# ML estimates for possibly hypothetical materials

Calculations on amorphous Ta85Cr15 oxide with ML-r²SCAN+rVV10 (remark: a learned potential made the glass) yield an average cation coordination number of 5.49.
Calculations on non-crystalline (BaO)<sub>0.553</sub>(Nb<sub>2</sub>O<sub>5</sub>)<sub>0.191</sub>(Al<sub>2</sub>O<sub>3</sub>)<sub>0.125</sub>(SiO<sub>2</sub>)<sub>0.132</sub> with ML-r²SCAN+rVV10 (remark: a learned potential made the glass) yield an average cation coordination number of 5.92.
With ML-r²SCAN+rVV10, we obtain for non-crystalline (Al<sub>2</sub>O<sub>3</sub>)<sub>0.6</sub>(Nb<sub>2</sub>O<sub>5</sub>)<sub>0.4</sub> (remark: a learned potential made the glass) an average cation coordination number of 5.05.
Calculations on amorphous Si60Al40 oxynitride with 35% N with ML-r²SCAN+rVV10 (remark: a learned potential made the glass) yield an average cation coordination number of 4.12.
With ML-r²SCAN+rVV10, we obtain for non-crystalline (Nb<sub>2</sub>O<sub>5</sub>)<sub>0.654</sub>(Al<sub>2</sub>O<sub>3</sub>)<sub>0.269</sub>(TiO<sub>2</sub>)<sub>0.077</sub> (remark: a learned potential made the glass) an average cation coordination number of 5.24.
With ML-r²SCAN+rVV10, we obtain for amorphous Ti75Pb18Ca7 oxide (remark: a learned potential made the glass) an average cation coordination number of 5.81.
Calculations on non-crystalline (ZrO<sub>2</sub>)<sub>0.726</sub>(Y<sub>2</sub>O<sub>3</sub>)<sub>0.185</sub>(Ga<sub>2</sub>O<sub>3</sub>)<sub>0.089</sub> with ML-r²SCAN+rVV10 (remark: a learned potential made the glass) yield an average cation coordination number of 6.24.
With ML-r²SCAN+rVV10, we obtain for non-crystalline (B<sub>2</sub>O<sub>3</sub>)<sub>0.76</sub>(Na<sub>2</sub>O)<sub>0.24</sub> (remark: a learned potential made the glass) an average cation coordination number of 3.86.